These calculated values have been blurred a little, so none is exact.

At the approximate DFT-HSE06 level, the E(solute at interface) − E(solute in bulk In0.25Ga0.75N) for B in place of Ga or In at the interface of In0.25Ga0.75N on GaN(0001) (2.85×10¹⁴ per cm²) is about -0.1 eV.
Modelling the Ge/Si(001) heterostructure with an interfacial Ge or Si atom replaced by B (1.69×10¹⁴ per cm²) with approximate DFT-r2SCAN, one finds that the interface segregation energy E_seg with respect to bulk Ge is 0.13 eV.
In the approximate DFT-r2SCAN description of Mg_Ge or Mg_Si at the Si0.75Ge0.25/Si(001) interface (0.84×10¹⁴ per cm²) (remark: the alloy is an ordered stand-in), the E(solute at interface) − E(solute in bulk Si0.75Ge0.25) is 0.10 eV.
Property: E(solute at interface) − E(solute in bulk Si0.5Ge0.5); system: Na as an interstitial at the interface of Si0.5Ge0.5 on Si(001) (0.84×10¹⁴ per cm²) (remark: the alloy is an ordered stand-in); approximate DFT-r2SCAN value: about 0.0 eV.
If approximate DFT-r2SCAN is used for interstitial bromine at the interface of Si0.5Ge0.5 grown on (110)-oriented silicon (0.6×10¹⁴ per cm²) (remark: another sort of site lies lower; the alloy is an ordered stand-in), the resulting interface segregation energy E_seg with respect to bulk Si is -0.3 eV.
Our approximate DFT-r2SCAN estimate of the E(solute at interface) − E(solute in bulk GaAs) for Al in place of Ga or In at the interface of In0.5Ga0.5P on GaAs(001) (0.78×10¹⁴ per cm²) is about -0.2 eV.
This section concerns Sn incorporated on Al or In sites at the In0.5Al0.5As/InP(001) heterojunction interface (0.72×10¹⁴ per cm²), whose E(solute at interface) − E(solute in bulk In0.5Al0.5As) in approximate DFT-r2SCAN is 0.03 eV.
Note that the approximate DFT-r2SCAN interface segregation energy E_seg with respect to bulk Si for Pb_Ge or Pb_Si at the Si0.5Ge0.5/Si(001) interface (1.69×10¹⁴ per cm²) (remark: the alloy is an ordered stand-in) is about 0.0 eV.
For Bi_Ge or Bi_Si at the Si0.5Ge0.5/Si(110) interface (1.19×10¹⁴ per cm²) (remark: the alloy is an ordered stand-in), we find the approximate DFT-r2SCAN E(solute at interface) − E(solute in bulk Si0.5Ge0.5) to be about -0.03 eV.
For reference, the approximate DFT-r2SCAN E(solute at interface) − E(solute in bulk In0.5Ga0.5P) for Bi incorporated on As or P sites at the In0.5Ga0.5P/GaAs(001) heterojunction interface (1.56×10¹⁴ per cm²) is -0.1 eV.
Modelling Be_Ge or Be_Si at the Si0.5Ge0.5/Si(001) interface (1.69×10¹⁴ per cm²) (remark: the alloy is an ordered stand-in) with approximate DFT-r2SCAN, one finds that the E(solute at interface) − E(solute in bulk Si0.5Ge0.5) is about 0.0 eV.
Here the E(solute at interface) − E(solute in bulk GaAs) for an interstitial hydrogen atom at the interface of In0.5Ga0.5P grown on (001)-oriented GaAs (1.56×10¹⁴ per cm²) is given by approximate DFT-HSE06 as about -0.17 eV.
The value we adopt for the approximate DFT-r2SCAN E(solute at interface) − E(solute in bulk In0.5Ga0.5As) of Ge_Al, Ge_Ga or Ge_In at the In0.5Al0.5As/In0.5Ga0.5As(001) interface (1.44×10¹⁴ per cm²) is 0.07 eV.
The E(solute at interface) − E(solute in bulk In0.5Ga0.5P) that approximate DFT-HSE06 assigns to Cd_Al, Cd_Ga or Cd_In at the In0.5Al0.5P/In0.5Ga0.5P(001) interface (1.55×10¹⁴ per cm²) is 0.10 eV.
